C$_{12}$H$_{12}$Cl$_{4}$O$_{2}$ (C2/c) by ML-HSE06 => estimated electronic band gap 4.9 eV
Dy2MoWO8F2 (P-4m2) by ML-HSE06 (remark: 4f levels left out) => estimated electronic band gap 5.3 eV
Zn$_{2}$CNS$_{2}$ (Cmc2$_{1}$) by ML-HSE06 => estimated electronic band gap 3.0 eV
In2CrZrO8 (P21/c) by ML-HSE06 => estimated electronic band gap 2.3 eV
Ba$_{2}$Sr$_{4}$Th$_{3}$S$_{12}$ (P$\bar{1}$) by ML-HSE06 => estimated electronic band gap 3.2 eV
SrAuO$_{2}$ (Cmce) by ML-HSE06 => estimated electronic band gap 2.3 eV
SrNi$_{3}$Sn$_{11}$PdO$_{16}$ (P3m1) by ML-HSE06 => estimated electronic band gap 1.2 eV
CdBe3Sn2S8 (R3m) by ML-HSE06 => estimated electronic band gap 1.3 eV
ZnSbS$_{3}$ (C2/m) by ML-HSE06 => estimated electronic band gap 1.0 eV
Zr$_{6}$Sc$_{6}$VCo$_{3}$Sb$_{5}$ (Pmm2) by ML-HSE06 => estimated electronic band gap 0.0 eV
Rb$_{2}$MnCuAgS$_{4}$ (P4/mmm) by ML-HSE06 => estimated electronic band gap 0.0 eV
La$_{4}$Cu$_{3}$MoO$_{12}$ (P2$_{1}$/m) by ML-HSE06 => estimated electronic band gap 2.9 eV
La$_{2}$GeP$_{6}$Au$_{6}$Se$_{19}$ (Pm) by ML-HSE06 => estimated electronic band gap 1.7 eV
KMn$_{2}$Tl$_{2}$Br$_{8}$ (P$\bar{1}$) by ML-HSE06 => estimated electronic band gap 0.1 eV
Tl4Cu6O5 (P31c) by ML-HSE06 => estimated electronic band gap 2.0 eV
RaCo(PO$_{4}$)(OH) (P$\bar{1}$) by ML-HSE06 => estimated electronic band gap 4.7 eV